ML-r2SCAN+rVV10 gives Na2BeZn8SiTe6Se6 (P-1) a directionally averaged lattice thermal conductivity κl at 300 K for a monoisotopic composition (Peierls–Boltzmann equation, r2SCAN) of 1.26 W m-1 K-1.
ML-r²SCAN predicts that Ca3Cd3Si2O10 (P21/m) (temperature: 300) has a directionally averaged lattice thermal conductivity κl at 300 K for a monoisotopic composition (Peierls–Boltzmann equation, r2SCAN) of 1.82 W m-1 K-1.
ML-r2SCAN+rVV10 gives Rb2Mg2AlBTe6 (Cmcm) (at a temperature of 300 K) a monoisotopic lattice thermal conductivity of 0.42 W m-1 K-1.
ML-r²SCAN gives SiAg2PbBr3F5 (P-3m1) (at a temperature of 300 K) a monoisotopic lattice thermal conductivity of 0.48 W m-1 K-1.